Machine-learning estimates, not calculations

ML-predicted r2SCAN+rVV10 predicts that Cmce CoGe2(111) on F-43m ZrCoBi(110) (remark: this method failed a lab check: work of separation) has an ideal work of separation of 2.06 J/m².
ML-predicted r2SCAN+rVV10 gives Al(110) (Fm-3m) on top of SrHg(111) (Pm-3m) an ideal work of separation of 1.43 J/m².
ML-predicted r2SCAN+rVV10 gives I41md NbP(103) on Pnma Ca3SiO(100) (remark: this method failed a lab check: work of separation) an ideal work of separation of 1.35 J/m².
ML-predicted r2SCAN+rVV10 gives AuSn4(010) (Ccce) on top of PaAs2(001) (P4/nmm) an ideal work of separation of 0.96 J/m².
ML-predicted r2SCAN+rVV10 predicts that Ti(0001) on N-ended TaN(10−12) (tungsten carbide structure) (remark: this method has passed no lab check, and failed one on pairs that react) has an ideal work of separation of 4.83 J/m².
ML-predicted r2SCAN+rVV10 gives V3S(101) (I-42m) on top of Li(100) (Im-3m) an ideal work of separation of 1.7 J/m².
ML-predicted r2SCAN+rVV10 predicts that Pb(100) (Fm-3m) on top of BaTiO3(010) (Amm2) (remark: this method failed a lab check: work of separation) has an ideal work of separation of 0.48 J/m².
ML-predicted r2SCAN+rVV10 predicts that LaRh2(111) (Fd-3m) on top of Li2Te(110) (Fm-3m) (remark: this method failed a lab check: work of separation) has an ideal work of separation of 0.96 J/m².
ML-predicted r2SCAN+rVV10 predicts that KNdTe2(10-14) (R-3m) on top of TeO2(101) (P4_12_12) has an ideal work of separation of 0.83 J/m².
ML-predicted r2SCAN+rVV10 gives Pm-3m NbIr3(100) on I-4 Zr3Te(100) an ideal work of separation of 4.65 J/m².
ML-predicted r2SCAN+rVV10 predicts that CuAl(001) (C2/m) on top of ScNiSb(100) (F-43m) (remark: this method failed a lab check: work of separation) has an ideal work of separation of 2.56 J/m².
ML-predicted r2SCAN+rVV10 predicts that CdF2(110) (Fm-3m) on top of GdTaO4(001) (P2/c) has an ideal work of separation of 1.49 J/m².
ML-predicted r2SCAN+rVV10 gives Im-3m V(100) on Amm2 BaTiO3(100) (remark: this method failed a lab check: work of separation) an ideal work of separation of 3.2 J/m².
ML-predicted r2SCAN+rVV10 gives ScPt(110) (Pm-3m) on top of BeF2(10-10) (P3_121) (remark: this method failed a lab check: work of separation) an ideal work of separation of 1.31 J/m².
ML-predicted r2SCAN+rVV10 gives Nb5Se4(100) (I4/m) on top of PdCoO2(01-12) (R-3m) an ideal work of separation of 0.75 J/m².
ML-predicted r2SCAN+rVV10 gives ScAlO3(110) (Pnma) on top of MgS(100) (Fm-3m) an ideal work of separation of 0.69 J/m².
ML-predicted r2SCAN+rVV10 predicts that YPd3(111) (Pm-3m) on top of V3Ge(111) (Pm-3n) has an ideal work of separation of 3.3 J/m².
ML-predicted r2SCAN+rVV10 predicts that I4/mmm Pt2Si(112) on Pnma SnS(100) (remark: this method failed a lab check: work of separation) has an ideal work of separation of 1.15 J/m².
ML-predicted r2SCAN+rVV10 gives Pnma LaScO3(100) on P21/c SrBiO3(010) an ideal work of separation of 2.27 J/m².
ML-predicted r2SCAN+rVV10 predicts that PbTiO3(100) (P4mm) on top of ZrGeO4(112) (I4_1/a) has an ideal work of separation of 1.12 J/m².
ML-predicted r2SCAN+rVV10 predicts that Fm-3m Th(111) on Pm-3m SmRh(110) has an ideal work of separation of 2.66 J/m².
ML-predicted r2SCAN+rVV10 gives Pa-3 RuS2(100) on Fm-3m RbBr(100) an ideal work of separation of 0.3 J/m².
ML-predicted r2SCAN+rVV10 gives YbIn(110) (Pm-3m) on top of InGa3N4(010) (Cm) [wurtzite (11-20)] (remark: this method failed a lab check: work of separation) an ideal work of separation of 1.95 J/m².
ML-predicted r2SCAN+rVV10 gives TaSi2(0001) (P6_422) on top of Ir(100) (Fm-3m) an ideal work of separation of 5.75 J/m².